Predictions of a model fitted to DFT for possibly hypothetical materials

With ML-DFT-r2SCAN, we obtain for CaZnPd6 in P4/mmm an imaginary relative permittivity (2nk) at 633 nm of 17. Calculations on YTaNi2 in Fm-3m with ML-DFT-r2SCAN yield an imaginary relative permittivity (2nk) at 633 nm of 16. With ML-DFT-r2SCAN, we obtain for Co3Ni2In3 in P-62m an imaginary relative permittivity (2nk) at 633 nm of 17. With ML-DFT-r2SCAN, we obtain for Pd$_{8}$Fe$_{3}$ in Cmmm, No. 65 an imaginary relative permittivity (2nk) at 633 nm of 27. Calculations on Ir2MgIn in Fm-3m with ML-DFT-r2SCAN yield an imaginary relative permittivity (2nk) at 633 nm of 17. With ML-DFT-r2SCAN, we obtain for Zn$_{2}$LaBa$_{5}$ in I4/mcm, No. 140 an imaginary relative permittivity (2nk) at 633 nm of 11. Calculations on Zr3Pd4B3 in P321 with ML-DFT-r2SCAN yield an imaginary relative permittivity (2nk) at 633 nm of 22. With ML-DFT-r2SCAN, we obtain for CoSrBaGe$_{7}$ in Immm, No. 71 an imaginary relative permittivity (2nk) at 633 nm of 21.